Q: What does ML-DFT (r2SCAN) give for Ti4BBi2 (space group I4/mmm, No. 139)?
A: The stiffness coefficient c11 is 172 GPa.

Task: estimate the ML-DFT (r2SCAN) result for TiTaB4 (space group Immm, No. 71).
Answer: interband part of Im ε(ω) at a photon energy of 0.5 eV 44.3

Q: What does ML-DFT (r2SCAN) give for SrMg2MnO4 (space group P-1)?
A: The ratio of bulk modulus to shear modulus is 1.87.

Task: estimate the ML-DFT (r2SCAN) result for ZrTaIr2GeSb (space group P-4m2, No. 115).
Answer: gap to the next-higher conduction band 0.07 eV

Task: estimate the ML-r2SCAN+rVV10 result for the Ti-terminated Ti3AlC2(0001)–Sb(0001) interface.
Answer: interfacial distance 2.35 Å

Task: estimate the ML-r2SCAN+rVV10, against HSE06's band edges result for the point defect P_S in CsSmS2 (space group R-3m, No. 166) (remark: 4f levels left out).
Answer: deepest defect energy level (above the VBM or below the CBM, whichever is closer) 1.39 eV

Task: estimate the ML-DFT (r2SCAN) result for CaCu3S3 (space group Pmn2_1, No. 31).
Answer: magnetic energy difference ΔE = E_other − E_FM (lowest-energy other order) 0 meV per magnetic atom

Q: What does ML-r2SCAN+rVV10 give for glassy Al0.61K0.25Si0.14O1.32 (remark: a learned potential made the glass)?
A: The average cation CN is 4.88.

Task: estimate the ML-r2SCAN+rVV10 result for KNa3Bi9P3 (space group Cmmm).
Answer: stiffness coefficient c11 47 GPa

Q: What does ML-r2SCAN+rVV10 give for C13H9NO3 (space group P-1, No. 2)?
A: The density is 1.53 g/cc.

Task: estimate the ML-r2SCAN+U result for a (1 2 1)-oriented BRhO3 surface (space group Pnma, No. 62).
Answer: predicted band gap energy at the crystal face 0.59 eV

Task: estimate the ML-hybrid DFT (HSE06) result for Na2CdS2 (space group P3m1, No. 156).
Answer: predicted SOC-corrected band gap 2.38 eV

Task: estimate the ML-DFT (r2SCAN) result for Zr6Si2B (space group P-62m, No. 189).
Answer: plasmonic quality factor −ε_1/ε_2 at 633 nm 0.15

Task: estimate the ML-DFT (r2SCAN) result for the (010) surface of Mg3Ag2Zn5 (space group P-1).
Answer: mean of the two principal surface stresses (tension positive) 1.14 N/m

Task: estimate the ML-DFT (r2SCAN) result for NaLi2As3Se3S6 (space group P-1, No. 2).
Answer: predicted minimum direct band gap 1.77 eV

Q: What does ML-r2SCAN+rVV10 give for Zn2SnSbAsTe (space group P3m1, No. 156)?
A: The opaque-surface solar absorptance α_sol is 62.9 %.